Surrogate-model predictions

ML-estimated r²SCAN+rVV10 run on R3m CsGeI3(11-20) on P-4m2 InGaAs2(001) [zincblende (100)] finished: work of separation = 0.34 J/m²
ML-estimated r²SCAN+rVV10 run on Ni (001)/baddeleyite-type ZrO2 (111) interface (remark: this method failed a lab check: a work of adhesion's change between two substrates) finished: work of separation = 1.57 J/m²